Estimated by a model fitted to DFT

According to ML-predicted DFT-HSE06, a nearest-neighbor Niᵢ–Y_Ge pair in alpha-quartz GeO₂ in P3₁21 (remark: shallow levels aren't counted) has a transition level below conduction band (0/-1) of 1.75 eV.
According to ML-predicted DFT-HSE06, W interstitial migration in TiO₂ in I4₁/amd (anatase, 3+ charge state) has a migration barrier of 1.82 eV.
According to surrogate DFT-HSE06, Fe on Al's site next to Lu on Al's site in wurtzite AlN in P63mc has a binding energy (positive if they attract) (Fermi level at the conduction band's bottom) of 0.18 eV.
According to ML-predicted DFT-r2SCAN, diffusion of the Li_Si-V_Si complex in SiC in P6₃mc (4H, 1+ charge state) has a migration barrier of 4.22 eV.